Neural-network predictions for materials that may not exist.

Sr2Ca2Cu2TeSeS4 in C2/c by ML-r2SCAN+rVV10 → Young's modulus 64 GPa
SrSb₂Te₄ in R3̄ by ML-DFT (r2SCAN) → clamped-ion polarisability 49.9 Å³ per formula unit